Estimated by a model fitted to DFT

Task: estimate the ML-predicted r2SCAN+rVV10 result for Pm-3n Nb3Pt(111) on Fm-3m Rh(111).
Answer: work of separation 5.02 J/m²

Q: What does ML-predicted r2SCAN+rVV10 give for hexagonal Ti (10-11) grown on monoclinic ZnV2O6 (10-1) (remark: this method failed a lab check: work of separation)?
A: The work of separation is 5.2 J/m².

Task: estimate the ML-predicted r2SCAN+rVV10 result for Imma BaAg2(011) on P6/mmm YCo5(11-21).
Answer: work of separation 2.01 J/m²

Task: estimate the ML-predicted r2SCAN+rVV10 result for cubic VRh3 (111) grown on hexagonal Be (0001).
Answer: work of separation 4.6 J/m²

Task: estimate the ML-predicted r2SCAN+rVV10 result for cubic ScPt3 (110) grown on monoclinic TiO (201).
Answer: work of separation 3.73 J/m²

Task: estimate the ML-predicted r2SCAN+rVV10 result for P212121 GeF2(101) on R-3m KLaTe2(10-14).
Answer: work of separation 0.53 J/m²

Q: What does ML-predicted r2SCAN+rVV10 give for trigonal Ag2BaS2 (0001) grown on rhombohedral SnSb2Te4 (0001)?
A: The work of separation is 0.57 J/m².

Q: What does ML-predicted r2SCAN+rVV10 give for the Zn (0001)–Mo-terminated Mo3Si (110) (A15 structure) interface (remark: this method has passed no lab check, and failed one on pairs that react)?
A: The work of separation is 3.77 J/m².

Q: What does ML-predicted r2SCAN+rVV10 give for hexagonal Hf (10-10) grown on hexagonal ZrNi3 (10-11)?
A: The work of separation is 5.21 J/m².

Task: estimate the ML-predicted r2SCAN+rVV10 result for tetragonal NbAs (001) grown on trigonal PtTe2 (0001).
Answer: work of separation 2.37 J/m²

Task: estimate the ML-predicted r2SCAN+rVV10 result for I-42d CuPN2(101) on Pnma GeS(100).
Answer: work of separation 1.18 J/m²

Task: estimate the ML-predicted r2SCAN+rVV10 result for tetragonal Ti4O5 (100) grown on tetragonal LaOF (001) (remark: this method failed a lab check: work of separation).
Answer: work of separation 1.55 J/m²